Calculated results with some random noise added

- monoclinic HfO2 (space group P21/c), Si_Hf-W_Hf complex: approximate HSE06 energy of the +1/0 transition above the valence band top 3.78 eV